{"compound": "KAmS2", "space_group": "R-3m", "method": "ML-HSE", "predicted energy band gap [eV]": 1.38}
{"compound": "monolayer SnS on Mo(110)", "method": "ML-r²SCAN+rVV10 with HSE06 band edges", "remark": "this method failed a lab check", "n-type SBH [eV]": 0.88}
{"compound": "Ba6In2N", "space_group": "P21/c", "system": "(10-2) surface", "method": "ML-r²SCAN", "specific surface energy [J/m^2]": 0.38}
{"compound": "F-43m BN(100) on P-1 Ca2V2O7(001)", "method": "ML-r²SCAN+rVV10 with HSE06 band edges", "ΔEv (BN relative to Ca2V2O7) [eV]": 2.27}
{"compound": "Hf11GaB2N10(105)", "space_group": "I4/mmm, No. 139", "method": "ML-GGA-PBEsol", "E_vac − EF [eV]": 3.05}
{"compound": "Ca2Sc2InO2", "space_group": "I4/mmm", "system": "(001) surface", "method": "ML-r²SCAN", "E_vac − EF [eV]": 2.50}
{"compound": "BaSr3Mg4Ag16(110)", "space_group": "P4mm, No. 99", "method": "ML-GGA-PBEsol", "specific surface energy [J/m^2]": 0.77}
{"compound": "TiFe2Cu24Ni3O20(102)", "space_group": "P21/c, No. 14", "system": "from the bulk band edges", "method": "ML-HSE", "IP [eV]": 5.45}
{"compound": "Er3Si5–AlGaAs2(001) interface", "method": "ML-r²SCAN", "areal energy density of the interface [J/m^2]": -0.01}
{"compound": "Pb(001) in contact with NaF(001)", "method": "ML-r²SCAN+rVV10 with HSE06 band edges", "n-type SBH [eV]": 4.11}
{"compound": "LiRbY2Se4", "space_group": "Imm2, No. 44", "method": "ML-r²SCAN+rVV10", "CBM effective mass [m_e]": 0.52}
{"compound": "Pt2Ge on InP(001)", "method": "ML-r²SCAN", "areal energy density of the interface [J/m^2]": 0.30}
{"compound": "La6In2Ga", "space_group": "Fmmm, No. 69", "method": "ML-r²SCAN", "G [GPa]": 20.4}
{"compound": "Bi", "space_group": "R-3m, No. 166", "system": "dilute Zr impurity", "method": "ML-r²SCAN+rVV10", "heat of solution with respect to the pure elemental solute [eV]": 0.82}
{"compound": "V7AsF40", "space_group": "I-4, No. 82", "method": "ML-r²SCAN", "G [GPa]": 5.3}
{"compound": "CaCdO2(101)", "space_group": "Pnma, No. 62", "system": "from the bulk band edges", "method": "ML-r²SCAN", "IP [eV]": 4.42}